Q: What does ML-r2SCAN+U give for BeAlVO4 (Pm, No. 6)?
A: The estimated band gap E_g is 1.36 eV.

Task: estimate the ML-r2SCAN+U result for Sc16Mo7O46 (C2/m, No. 12).
Answer: estimated band gap E_g 1.40 eV

Q: What does ML-r2SCAN+rVV10 give for BaFeGe (Cmcm)?
A: The estimated band gap E_g is 0.00 eV.

Task: estimate the ML-DFT-r2SCAN result for NbSi (P2_12_12_1, No. 19).
Answer: estimated band gap E_g 0.00 eV

Q: What does ML-DFT-r2SCAN give for CaNi2P2 (I4/mmm, No. 139)?
A: The estimated band gap E_g is 0.00 eV.

Task: estimate the ML-r2SCAN+rVV10 result for MnInAlTe4 (Pmn2_1, No. 31).
Answer: estimated band gap E_g 0.93 eV

Task: estimate the ML-DFT-r2SCAN result for Rh7Bi4S4 (C2/m, No. 12).
Answer: estimated band gap E_g 0.00 eV

Q: What does ML-DFT-r2SCAN give for TbMn6Sn6 (Cm) (remark: 4f levels left out)?
A: The estimated band gap E_g is 0.00 eV.